Surrogate-model predictions

Formula	Case	Functional	Pairing energy (energy released on pairing) for C_Hf (q = 0) + W_Hf (q = +2) ⇌ (C_Hf–W_Hf) (q = +2) [eV]
m-hafnium oxide	C_Hf–W_Hf center	surrogate HSE06	1